- AlO4N (#111): ML-HSEsol formation energy from the elements -1.33 eV/atom
- ordered Mo0.875W0.125O (#217): ML-r2SCAN formation energy from the elements -1.41 eV/atom